melt-quenched amorphous tantalum lanthanum oxynitride (La/(Ta+La) = 0.16, N/(N+O) = 0.05) | an ML model of a learned potential | ρ_mass: 6.1 g/cm³
MnS (Cmc21) | ML-r²SCAN and r²SCAN+rVV10 | ε_inf: 5.7
GaSb/InAs0.75Sb0.25 on InP(001) | ML-HSE06 + spin-orbit coupling (remark: this method failed a lab check) | barrier height for electrons going from GaSb to InAs0.75Sb0.25: -1.0 eV
Hf(O2)(SO4) (Pnma) | ML-hybrid DFT (HSE06) | predicted energy band gap: 5.1 eV
Cu2ZnSiS4 (Pmn21) | ML-DFT (r2SCAN) | bulk elastic modulus: 86 GPa
hexagonal TiSn5(10-10) slab (P6_322) | ML-DFT (r2SCAN) | surface energy σ: 0.6 J/m^2
CaMg3CN4 (I41/a) | ML-r²SCANh (remark: without LO-TO splitting) | maximum zone-center phonon frequency (no LO-TO splitting): 2051 cm-1
melt-quenched amorphous S0.43As0.31Ge0.26 | ML-DFT (r2SCAN) (remark: a learned potential made the glass) | static dielectric constant ε_0: 11
Bi2GeTe4(0001) [R-3m]/TiS3(001) [P2_1/m] stack | ML-r²SCAN+rVV10 with HSE06 band edges | barrier height for holes going from Bi2GeTe4 to TiS3: 0.6 eV
tetragonal Cs2TaCl6 (I4/mmm) | ML-r²SCAN+rVV10 | hole eff. mass: 9 m0
orthorhombic Cs2TeSe2(100) slab (Cmc2_1) | ML-r²SCAN+rVV10 | surface energy σ: 0.3 J/m^2
tetragonal Gd2VO4(AsO4) (I-4m2), (001) face | ML-r²SCAN+rVV10 | surface energy σ: 1.0 J/m^2
monolayer h-BN on an IrO2(110) electrode | ML-r²SCAN+rVV10 with HSE06 band edges (remark: this method failed a lab check) | Schottky barrier height for electrons: 4.0 eV
BaPbHfO4 (P212121) | ML-DFT (r2SCAN) | average electron effective mass: 1.1 m0
monoclinic MnNi5Zn6 (Cc) | ML-DFT (r2SCAN) | E_f: -0.2 eV atom⁻¹
orthorhombic HgAs2N3H3Te (Cmc2_1) | ML-HSEsol | static relative permittivity: 11